Approximate values from a learned model for materials that may not exist (not calculations).

1. orthorhombic AuLaBaSeS2 in Cmcm, Zr on the La site (Zr_La): ML-HSE (remark: further charges may be stable) transition level above valence band (+1/0) 1.82 eV
2. cubic ordered Mg0.25Cd0.75Te in P-43m, Cr on the Te site (Cr_Te): ML-r2SCAN with HSE06 band edges (remark: further charges may be stable) transition level above valence band (+1/0) 0.53 eV
3. orthorhombic scandium(III) selenide in Fddd, Sb on the Se site (Sb_Se): ML-HSE (remark: further charges may be stable) transition level above valence band (+1/0) 0.42 eV
4. rhombohedral magnesium orthovanadate in R-3m, Eu on the Mg site (Eu_Mg): ML-HSE (remark: further charges may be stable) transition level above valence band (+1/0) 3.00 eV
5. monoclinic tantala in Cm, Cr on the Ta site (Cr_Ta): ML-HSE (remark: further charges may be stable) transition level above valence band (+1/0) 0.99 eV
6. PB in R3m, interstitial Li: ML-HSE (remark: further charges may be stable) transition level above valence band (+1/0) 1.67 eV
7. orthorhombic AlCa3P3 in Pnma, O on the P site (O_P): ML-HSE (remark: further charges may be stable) transition level above valence band (+1/0) 1.55 eV
8. tetragonal ordered Mg0.5Zn0.5SnAs2 in I-4, In on the Sn site (In_Sn): ML-r2SCAN+rVV10 with HSE06 band edges (remark: further charges may be stable) transition level above valence band (+1/0) 0.01 eV
9. monoclinic Ag2NbKTe2Se2 in C2, Sr on the Ag site (Sr_Ag): ML-DD-RSH-CAM (remark: further charges may be stable) transition level above valence band (+1/0) 1.32 eV
10. monoclinic SnCdCu2Se3S in Cm, Mg on the Cu site (Mg_Cu): ML-HSE (remark: further charges may be stable) transition level above valence band (+1/0) 0.72 eV
11. monoclinic Sr5SeO4 in C2/m, missing O atom (v_O): ML-DD-RSH-CAM (remark: further charges may be stable) transition level above valence band (+1/0) 3.91 eV
12. LaInBrClO2 in C2/c, Br vacancy: ML-r2SCAN+rVV10 with HSE06 band edges (remark: further charges may be stable) transition level above valence band (+1/0) 3.36 eV